Calculated results with some random noise added

| Crystal | Space group | Case | Method | Remark | Binding energy (positive if they attract) (C_O(+4) + H_i(+1) → C_O–H_i(+5)) [eV] |
|---|---|---|---|---|---|
| monoclinic HfO2 | P21/c | C on O's site next to interstitial H | approximate DFT-HSE06 | C_O–H_i(+5) may not be converged | -0.31 |